Surrogate-model predictions

Q: What does ML-estimated DFT-HSE06 give for the Hᵢ–Ni_Hf complex in baddeleyite-type hafnium(IV) oxide?
A: The E_bind (positive if bound) for (Ni_Hf-Hᵢ)′ formed from Ni_Hf′′ + Hᵢ• is 1.26 eV.

Task: estimate the ML-estimated DFT-HSE06 result for the Zn_Ga–I_O complex in beta-gallium sesquioxide.
Answer: E_bind (positive if bound) for (I_O-Zn_Ga)× formed from I_O• + Zn_Ga′ 0.94 eV

Q: What does surrogate DFT-HSE06 give for the Cuᵢ–C_Al complex in corundum (aluminum(III) oxide)?
A: The E_bind (positive if bound) for (C_Al-Cuᵢ)′′′ formed from C_Al′′′ + Cuᵢ× is 4.67 eV.

Task: estimate the surrogate DFT-HSE06 result for the F_S–C_Zn complex in cubic zinc monosulfide.
Answer: E_bind (positive if bound) for Fermi energy at mid-gap 1.54 eV

Task: estimate the surrogate DFT-HSE06 result for the Re_Si–Re_Si complex in zircon-type hafnium(IV) silicate.
Answer: E_bind (positive if bound) for (Re_Si-Re_Si)′′′′ formed from Re_Si′′ + Re_Si′′ 0.2 eV

Q: What does estimated DFT-HSE06 give for the Mnᵢ–Ca_Ga complex in gallium mononitride?
A: The E_bind (positive if bound) for (Ca_Ga-Mnᵢ)•• formed from Ca_Ga′ + Mnᵢ••• is 2.1 eV.

Q: What does estimated DFT-HSE06 give for the Feᵢ–Clᵢ complex in elemental silicon?
A: The E_bind (positive if bound) for (Clᵢ-Feᵢ)× formed from Clᵢ× + Feᵢ× is 0.7 eV.

Q: What does estimated DFT-HSE06 give for the Ta_B–Hf_B complex in cubic boron monoarsenide (F4̄3m)?
A: The E_bind (positive if bound) for (Hf_B-Ta_B)× formed from Hf_B• + Ta_B× + e⁻ is 0.28 eV.

Q: What does ML-predicted DFT-HSE06 give for the Zn_Zr–W_Zr complex in monoclinic zirconium(IV) oxide?
A: The E_bind (positive if bound) for (W_Zr-Zn_Zr)× formed from W_Zr•• + Zn_Zr′′ is 1.18 eV.

Q: What does ML-predicted DFT-HSE06 give for the Naᵢ–C_P complex in gallium monophosphide?
A: The E_bind (positive if bound) for Fermi energy at the valence band edge is 0.45 eV.

Q: What does ML-DFT-HSE06 give for the Crᵢ–K_Ga complex in indium gallium zinc oxide (P2/m) (ordered alloy phase)?
A: The E_bind (positive if bound) for neutral defects is 4.58 eV.

Q: What does estimated DFT-HSE06 give for C on B's site next to Nb on B's site in h-BN (P63/mmc)?
A: The E_bind (positive if bound) for (C_B-Nb_B)••• formed from C_B• + Nb_B•• is -1.48 eV.